Surrogate-model predictions

Task: estimate the ML-r2SCAN+rVV10 result for Fd-3m Bi₂Ir₂O₇(110)/Fm-3m AcH₂(110).
Answer: separation work 3.64 J/m2

Task: estimate the ML-r2SCAN+rVV10 result for the Nb(110)/SiO₂(100) (rutile type) interface (remark: this method failed a lab check: a work of adhesion's change between two substrates).
Answer: ideal work of separation (W_sep) 1.26 J/m2

Task: estimate the ML-r2SCAN+rVV10 result for Fd-3m PrMg₂(111)/P6₃/mmc Ru(10-10).
Answer: separation work 3.88 J/m2

Task: estimate the ML-r2SCAN+rVV10 result for P6/mmm LaGa₂(10-12)/P6₃/mmc V₂AlC(0001).
Answer: separation work 3.28 J/m2

Q: What does ML-r2SCAN+rVV10 give for the Co(0001)/rhombohedral MoB2-type MoB₂(10−14) interface (remark: this method has passed no lab check, and failed one on pairs that react)?
A: The ideal work of separation (W_sep) is 3.96 J/m2.

Task: estimate the ML-r2SCAN+rVV10 result for Fm-3m Co₂FeAl(100)/Cmcm BaCu₄S₃(010) (remark: this method failed a lab check: work of separation).
Answer: separation work 1.82 J/m2

Q: What does ML-r2SCAN+rVV10 give for P63/mmc ZrNi3(10-10) on P63/mmc Dy(0001)?
A: The separation work is 3.7 J/m2.

Task: estimate the ML-r2SCAN+rVV10 result for W(110) on ZrSiO4(101) (zircon structure) (remark: this method failed a lab check: a work of adhesion's change between two substrates).
Answer: ideal work of separation (W_sep) 1.66 J/m2

Task: estimate the ML-r2SCAN+rVV10 result for Fm-3m Ir(110) on P21/m Zn3Mo2O9(001) (remark: this method failed a lab check: work of separation).
Answer: separation work 1.63 J/m2

Task: estimate the ML-r2SCAN+rVV10 result for F-43m ZnTe(110)/P4₃2₁2 ZnP₂(001).
Answer: separation work 0.29 J/m2

Task: estimate the ML-r2SCAN+rVV10 result for Pm-3n Nb3Pt(100) on I41/a SrMoO4(001) (remark: this method failed a lab check: work of separation).
Answer: separation work 2.22 J/m2

Task: estimate the ML-r2SCAN+rVV10 result for R-3m Sb2Te3(0001) on Fm-3m SrO(100).
Answer: separation work 0.38 J/m2

Task: estimate the ML-r2SCAN+rVV10 result for P-3m1 MgAl₂C₂(0001)/Fm-3m K₂PtCl₆(111).
Answer: separation work 0.91 J/m2

Task: estimate the ML-r2SCAN+rVV10 result for C2/m TaAs2(20-1) on R-3m BaTiF6(11-20) (remark: this method failed a lab check: work of separation).
Answer: separation work 0.33 J/m2

Q: What does ML-r2SCAN+rVV10 give for R-3m CuRhO₂(10-11)/I-42d MgGeAs₂(001)?
A: The separation work is 2.13 J/m2.

Q: What does ML-r2SCAN+rVV10 give for Fd-3m LuRh₂(100)/Pnma Ru₂Si(001)?
A: The separation work is 3.94 J/m2.